crystal; symmetry; system; method; remark; result
SrCa2Ti2O7; Cmc2_1; substitutional N impurity at the O site; ML-DFT-HSE06; further charges may be stable; transition level above valence band (0/-1) 1.74 eV
BP; P6_3mc; substitutional Be impurity at the B site; ML-r2SCAN with HSE06 band edges; further charges may be stable; transition level above valence band (0/-1) 0.09 eV
ZnS1−xSex (x = 0.6875)/Al0.625Ga0.375As0.3125P0.6875 heterostructure, (110) orientation, at the in-plane lattice constant of Ge; -; -; ML-HSE06 + SOC; this method failed a lab check; electron barrier from the first layer into the second 0.18 eV
Ca2PtSnO6; P2_1/c; substitutional La impurity at the Ca site, at the allowed chemical potentials that minimize its formation energy; ML-r2SCAN with HSE06 band edges; further charges may be stable; formation energy with Fermi level in mid gap 0.31 eV